Properties predicted by machine learning (not simulated directly).

ML-DFT (r2SCAN) run on Zn0.68P0.32 metallic glass (remark: a learned potential made the glass; the modulus is about 15% above a fully relaxed glass's) finished: E = 67 GPa
ML-r2SCAN+D4 run on (101) NaHTeO4 surface (Pc, #7) finished: ionization potential = 6.88 eV
ML-DFT (r2SCAN) run on ErIr2Ge2 (I4/mmm, #139) finished: incompressibility = 168 GPa
ML-HSE06+SOC run on Si0.0625Ge0.9375/Si0.5Ge0.5 on Si(001) (remark: this method failed a lab check) finished: valence band offset Ev(Si0.0625Ge0.9375) − Ev(Si0.5Ge0.5) = 0.47 eV
ML-DFT (r2SCAN) run on Mg3ScV7Pd10Rh28 (Pm, #6) finished: predicted band gap Eg = 0.00 eV
ML-r2SCAN+rVV10 run on Be2Cd3H6Cl10 (Cc, #9) finished: ΔEf = -1.07 eV/atom
ML-r2SCAN with HSE06's shift run on a-As0.16Se0.63S0.21 (remark: a learned potential made the glass; this method failed a lab check) finished: predicted optical band gap (Tauc) = 1.62 eV
ML-r2SCAN+rVV10 run on RuTa3S8 (Imm2, #44) finished: ΔEf = -1.03 eV/atom
ML-r2SCAN+rVV10 run on a-Si0.57B0.27Al0.16O1.785 (remark: a learned potential made the glass) finished: E = 57 GPa
ML-r2SCAN+rVV10 run on Nb8InGa3Fe8Bi4 (P2_1, #4) finished: ΔEf = -0.02 eV/atom
ML-r2SCAN+rVV10 run on Fm-3m TiN(100) on P-3m1 CaMg2Sb2(10-11) (remark: this method failed a lab check) finished: work of separation W_sep = 0.73 J/m2
ML-r2SCAN with HSE06's shift run on a-Ta0.53Al0.38La0.09O2.03 (remark: a learned potential made the glass; this method failed a lab check) finished: predicted optical band gap (Tauc) = 4.93 eV